Surrogate-model predictions for real and hypothetical materials

When amorphous Co40Zr30H18C12 at 2.176 g/cm³ is calculated with ML-r2SCAN+rVV10 (remark: a learned potential made the glass), the formation energy is -0.09 eV per atom.

When a NiAs contact on CdZnTe2(001) is calculated with ML-r²SCAN, the interface energy E_int is 0.88 J/m2.

When a Mo(111) contact to Sr4P2O(001), fit 2 is calculated with ML-r2SCAN+rVV10 with HSE06 band edges (remark: this method failed a lab check), the n-type SBH is 0.11 eV.

We ran ML-r²SCAN on the (10-1) surface of NaAl7ON7H in C2/m and found that its γ_surf is 1.53 J/m2.

When Cs4BaSn3Se9 in P6_3 is calculated with ML-r2SCAN and r2SCAN+rVV10, the static k value is 8.6.

When Ca3NiPd in P2_1/m is calculated with ML-r²SCAN, the plasma energy ħω_p is 2.80 eV.

When amorphous Si59P41 oxide is calculated with ML-r2SCAN+rVV10 (remark: a learned potential made the glass), the elastic modulus is 59 GPa.

When amorphous GeAsTeS (atomic ratio Ge:As:Te:S = 11:5:12:72) is calculated with ML-r2SCAN+D3 (remark: a learned potential made the glass), the formation energy is -0.04 eV per atom.

When an AlSb0.125As0.875/Ge0.375Si0.625 heterostructure, (001) orientation, at the in-plane lattice constant of InP is calculated with ML-HSE06+SOC (remark: this method failed a lab check), the conduction band offset E_c(Si0.625Ge0.375) − E_c(AlAs0.875Sb0.125) is -0.51 eV.

When the Ba3V2O8(01-12)/SnO2(110) heterointerface, fit 2 is calculated with ML-r2SCAN+rVV10 with HSE06 band edges, the valence band offset E_v(Ba3V2O8) − E_v(SnO2) is 0.36 eV.

We ran ML-r²SCAN on YNiIr in Imma and found that its plasma energy ħω_p is 3.73 eV.

We ran ML-r2SCAN+rVV10 on C14H24N6Cs2 in P-1 and found that its modulus of elasticity in shear is 5.3 GPa.

We ran ML-r2SCAN+rVV10 on amorphous SiSeS (atomic ratio Si:Se:S = 24:33:43) (remark: a learned potential made the glass) and found that its formation energy is -0.39 eV per atom.

We ran ML-r²SCAN on a neutral Mn monovacancy in Ti5Mn8Al6Zn5 in C2 (manganese chemical potential at its upper limit) and found that its E_form is 0.93 eV.

We ran ML-HSE on YCuO2 in P2/c and found that its ε_∞ is 4.30.

When La8P2Se3S3N2 in P-1 is calculated with ML-r2SCAN and r2SCAN+rVV10, the static k value is 21.1.

When a dilute Zn dopant in palladium is calculated with ML-r²SCAN, the solution enthalpy referenced to the pure solute element is -1.49 eV.

When amorphous Si35.8Y1.5O40.8N22 is calculated with ML-r²SCAN (remark: a learned potential made the glass), the ε_s is 5.88.

When In9Sn4S17 in Pbam is calculated with ML-r²SCAN, the modulus of elasticity in shear is 19.4 GPa.

We ran ML-HSE on a S monovacancy in Hg3ZnS4 in I-42m (remark: further charges may be stable) and found that its trap level E_t − E_v (+1/0) is 0.94 eV.

When amorphous Si32.1B6.1O39N22.9 is calculated with ML-r²SCAN (remark: a learned potential made the glass), the ε_s is 5.11.

We ran ML-r²SCAN on MoFeGe in F-43m and found that its bulk modulus is 219 GPa.

When the (012) surface of Fe3RhB4 in Pm is calculated with ML-r²SCAN, the E_ads of CH3 (r2SCAN) is 0.29 eV.

We ran ML-r²SCAN on the (110) surface of Nb2O3N in Imm2 and found that its vacuum work function is 3.81 eV.

When Ca3Ti2MoFe4C10 in Amm2 is calculated with ML-GGA-PBEsol, the predicted band gap is 0.00 eV.

When AgHg2GaS4 in I-4 is calculated with ML-r2SCAN+rVV10, the r2SCAN-BTE orientationally averaged lattice thermal conductivity at room temperature in the isotopically pure limit is 0.38 W/mK.

We ran ML-r²SCAN on the (2 0 -1) facet of phenanthrene (C14H10) (from the bulk band edges) and found that its ionization potential (IP) is 5.20 eV.

We ran ML-r²SCAN on amorphous SiC0.19 (density 2.280 g/cm³) (remark: a learned potential made the glass) and found that its ε_s is 17.4.

We ran an ML model of a learned potential on amorphous SiSbTeSe (atomic ratio Si:Sb:Te:Se = 20:14:48:18) and found that its mass per unit volume is 4.55 g/cm3.

When Ti3Ir8Ga in P4/mmm is calculated with ML-r²SCAN, the formation energy is -0.78 eV per atom.

When the Mg–Sc exchange defect in Sc2Mg6N in R-3m (charge: 0) is calculated with ML-r²SCAN, the swap energy ΔE_swap for two nearby atoms is 1.04 eV.

We ran ML-HSE on H3TcI in R3 and found that its predicted band gap is 1.96 eV.